Surrogate-model predictions

Q: What does ML-HSE06 give for S on O's site next to interstitial Cr in HfO2 (Pca21) (remark: shallow levels aren't counted)?
A: The transition level above valence band (-3/-4) is 5.96 eV.

Task: estimate the ML-HSE06 result for the Cl interstitial next to a Mg dopant on a C site in 4H-CSi (remark: shallow levels aren't counted).
Answer: transition level above valence band (+3/+2) 0.13 eV

Q: What does ML-predicted HSE06 give for the Na interstitial next to a Cl dopant on a Se site in 2H-Se₂W (P6₃/mmc, No. 194) (remark: shallow levels aren't counted)?
A: The transition level above valence band (+1/0) is 1.32 eV.

Q: What does ML-HSE06 give for Ca on La's site next to interstitial F in hexagonal La2O3 (P-3m1) (remark: shallow levels aren't counted)?
A: The transition level above valence band (0/-1) is 1.15 eV.

Q: What does ML-HSE06 give for a Lu dopant on an Al site next to a K dopant on an Al site in α-Al₂O₃ (R3̄c, No. 167) (remark: shallow levels aren't counted)?
A: The transition level above valence band (+2/+1) is 0.39 eV.

Q: What does ML-estimated HSE06 give for the K interstitial next to an Y dopant on a Si site in low quartz (O₂Si) (remark: shallow levels aren't counted)?
A: The transition level above valence band (0/-2) is 7.31 eV.

Task: estimate the surrogate HSE06 result for Ag on Zn's site next to P on O's site in wurtzite ZnO (P63mc) (remark: shallow levels aren't counted).
Answer: transition level above valence band (0/-1) 1.81 eV

Q: What does ML-estimated HSE06 give for a Ga dopant on a P site next to a Cd dopant on an In site in InP (remark: shallow levels aren't counted)?
A: The transition level above valence band (+1/0) is 0.43 eV.

Q: What does ML-predicted HSE06 give for a Sn dopant on an Al site next to a Sb dopant on an Al site in AlN (remark: shallow levels aren't counted)?
A: The transition level above valence band (+3/+1) is 2.97 eV.

Q: What does ML-predicted HSE06 give for a H dopant on a Si site next to a B dopant on a Si site in zincblende GeSi (an ordered alloy) (remark: shallow levels aren't counted)?
A: The transition level above valence band (0/-1) is 0.03 eV.

Task: estimate the ML-estimated HSE06 result for C on N's site next to Nb on Ga's site in wurtzite GaN (P63mc) (remark: shallow levels aren't counted).
Answer: transition level above valence band (+1/0) 2.8 eV

Q: What does ML-HSE06 give for the K interstitial next to a C dopant on an O site in zircon-type HfO₄Si (remark: shallow levels aren't counted)?
A: The transition level above valence band (+5/+4) is 1.96 eV.

Task: estimate the estimated HSE06 result for the Cl interstitial next to an Y dopant on a Mg site in MgO (remark: shallow levels aren't counted).
Answer: transition level above valence band (+1/0) 3.75 eV

Task: estimate the ML-HSE06 result for a Ti dopant on a Zr site next to a Ga dopant on a Hf site in HfO₄Zr (Pc, No. 7) (an ordered alloy) (remark: shallow levels aren't counted).
Answer: transition level above valence band (-2/-3) 5.25 eV